Approximate values: calculated results with some random noise added.

Approximate HSE06 puts the energy with respect to the main interfacial site when replacing Si in the silicon interior for nitrogen occupying Ge or Si lattice sites at the interface of Si0.5Ge0.5 on (001)-oriented silicon (2D concentration of 1.69×10¹⁴ atoms per cm²) (remark: another sort of site lies lower; the alloy is an ordered stand-in) at about 0.18 eV.
Entry for the (Ge_Si + V_C) complex in 4H-SiC (P6_3mc, No. 186): approximate r2SCAN binding energy E_b for Ge_Si^{×} + V_C^{••} → (Ge_Si-V_C)^{••} (positive means attraction) = 0.16 eV.
The approximate HSE06 value of the (+/−) defect level above the top of the valence band for the (Cl_Te + V_Te) complex in sphalerite ZnTe (remark: the host may rearrange around Cl_Te–v_Te(+1); the host may rearrange around Cl_Te–v_Te(-1)) is about 1.72 eV.
The predicted segregation energy from bulk GaAs for N incorporated on the As sublattice at the Al0.25Ga0.75As-on-GaAs(001) interface (2D concentration of 0.78×10¹⁴ atoms per cm²), using approximate r2SCAN, is -0.38 eV.
Note on Li as an interstitial at the interface of Si0.5Ge0.5 on Ge(001) (0.78×10¹⁴ per cm²) (remark: the alloy is an ordered stand-in): E(impurity at interface) − E(impurity in bulk Ge) with approximate r2SCAN is -0.08 eV.
If approximate HSE06 is used for Zn replacing Al, Ga or In at the interface of In0.5Al0.5P grown on (001) In0.5Ga0.5P (2D concentration of 1.55×10¹⁴ atoms per cm²), the resulting dopant energy in bulk In0.5Al0.5P relative to bulk In0.5Ga0.5P is about 0.1 eV.
Evaluating the E(impurity at interface) − E(impurity in bulk Ge) for Te_Ge or Te_Si at the Ge/Si(001) interface (2D concentration of 0.84×10¹⁴ atoms per cm²) with approximate r2SCAN gives -0.23 eV.
For aluminum sitting on gallium or indium sites where the In0.5Ga0.5P layer meets the underlying GaAs(001) (2D concentration of 1.56×10¹⁴ atoms per cm²), we find the approximate HSE06 segregation energy from bulk GaAs to be about -0.08 eV.
The energy barrier for three-dimensional migration for migration of the Sb interstitial in diamond-cubic C (q = +1, unpaired electrons: 2) (remark: The final single points moved r2SCAN's barrier by +0.16 eV, so it depends on the k-points, or on which electronic state a run finds; If the spin changes on the way, to 0 unpaired electrons, the barrier in r2SCAN could be as low as 5.20 eV; If the spin changes on the way, to 0 unpaired electrons, the barrier in HSE06 could be as low as 5.27 eV), according to approximate r2SCAN, is 6.38 eV.
Going by approximate r2SCAN+rVV10 with HSE06 band edges, the conduction band step from Ga2AsP to CaMg2As2 for trigonal CaMg2As2 (0001) on tetragonal Ga2AsP (100) [zincblende (110)] should be about -0.29 eV.
For a system consisting of N migration by the interstitial mechanism in Si (Fd-3m, diamond-cubic, charge +1) (remark: The lowest form's or the saddle's largest moves, in the smaller cell and then in HSE06, add up to over 0.8 Å, so HSE06's value is less sure), the approximate r2SCAN upper bound on the 3D migration barrier is about 0.91 eV.
